Machine-learning estimates, not calculations

## AuSn(10-11) with a ZrRu(100) overlayer
surrogate r2SCAN+rVV10 results
ideal work of separation: 3.23 J m-2

## XeF2(101) with a monoclinic MoO2(100) overlayer
surrogate r2SCAN+rVV10 results
remark: this method failed a lab check: work of separation
ideal work of separation: 2.87 J m-2

## CrB4(100) with a HoS(100) overlayer
surrogate r2SCAN+rVV10 results
ideal work of separation: 2.97 J m-2

## Fd-3m ZrMo2(100) on F-43m InAs(100)
surrogate r2SCAN+rVV10 results
remark: this method failed a lab check: work of separation
ideal work of separation: 3.13 J m-2

## Cu(100) with a BaAg2(112) overlayer
surrogate r2SCAN+rVV10 results
ideal work of separation: 2.08 J m-2

## NaCl(100) with a WSe2(0001) overlayer
surrogate r2SCAN+rVV10 results
ideal work of separation: 0.25 J m-2

## LaCuOS(101) with a ZrTe(10-10) overlayer
surrogate r2SCAN+rVV10 results
remark: this method failed a lab check: work of separation
ideal work of separation: 0.54 J m-2

## BiGaO3(001) with a NdPt2(110) overlayer
surrogate r2SCAN+rVV10 results
remark: this method failed a lab check: work of separation
ideal work of separation: 1.96 J m-2

## AlN(11-20) with a NbTe2(20-1) overlayer
surrogate r2SCAN+rVV10 results
remark: this method failed a lab check: work of separation
ideal work of separation: 0.41 J m-2

## TiAl(101) on a MoN(10−11) substrate
surrogate r2SCAN+rVV10 results
remark: this method has passed no lab check, and failed one on pairs that react
ideal work of separation: 3.92 J m-2

## Ni(111) on a NiSi(111) substrate
surrogate r2SCAN+rVV10 results
remark: this method has passed no lab check, and failed one on pairs that react
ideal work of separation: 4.09 J m-2

## CsCuO(110) with a MgCu2(111) overlayer
surrogate r2SCAN+rVV10 results
remark: this method failed a lab check: work of separation
ideal work of separation: 0.46 J m-2

## Pnnm CrB4(100) on R32 Ni3S2(10-11)
surrogate r2SCAN+rVV10 results
ideal work of separation: 3.43 J m-2

## Fm-3m Ir(111) on I41/a SrZnF4(112)
surrogate r2SCAN+rVV10 results
remark: this method failed a lab check: work of separation
ideal work of separation: 0.8 J m-2